Machine-learning estimates, not calculations

{"compound": "TbZn(110) (Pm-3m) with a TiSi(001) (Pnma) overlayer", "method": "ML-predicted r²SCAN+rVV10", "ideal work of separation [J m⁻²]": 2.53}
{"compound": "SnTe(100) (Fm-3m) with a MgTe2(100) (Pa-3) overlayer", "method": "ML-predicted r²SCAN+rVV10", "ideal work of separation [J m⁻²]": 0.34}